Neural-network predictions for real and hypothetical materials (not simulated directly):

| Compound | Space group | Theory | Estimated bandgap energy [eV] |
|---|---|---|---|
| Ge1 Mg8 O16 Sn3 | I4mm | ML-DFT-HSE06 | 4.11 |
| CaPb3S4 | Cmmm | ML-DFT-HSE06 | 1.08 |
| Ba7SrPt8Te8O48 | P312 | ML-DFT-HSE06 | 3.90 |
| copper manganese niobium oxide Cu3Mn2NbO6 | C2/m | ML-DFT-HSE06 | 2.19 |
| AlH18C18S2O5 | Iba2 | ML-DFT-HSE06 | 2.78 |
| cobalt indium selenide CoInSe3 | C2/m | ML-DFT-HSE06 | 0.81 |
| barium europium tungsten oxide Ba2EuWO6 | Fm-3m | ML-DFT-HSE06 | 0.66 |
| SrAgS | I4/mmm | ML-DFT-HSE06 | 0.00 |
| CaLa4Se8 | R-3m | ML-DFT-HSE06 | 0.00 |
| Au3 Br1 O4 Ti3 | C2/m | ML-DFT-HSE06 | 0.00 |
| rubidium silver indium fluoride Rb2AgInF6 | Fm-3m | ML-DFT-HSE06 | 3.75 |
| ScSbTe | P4/nmm | ML-DFT-HSE06 | 0.00 |